compound; space group; case; theory; remark; result
ScNiGa2 on InAlAs2(110); -; -; ML-r2SCAN with HSE06 band edges; this method failed a lab check; n-type barrier height 0.34 eV
Sc2SiS; R-3m; -; an ML model of the bands' velocities (r2SCAN, with PBEsol's spin-orbit correction); -; plasma energy ħω_p (r2SCAN) 2.93 eV
Sn3Te3Se; P21/m; (301) surface; ML-r2SCAN+rVV10; -; surface formation energy 0.31 J/m2
NdBiGe2O7; P2_1/c; -; ML-HSE06; 4f levels left out; predicted energy band gap 4.91 eV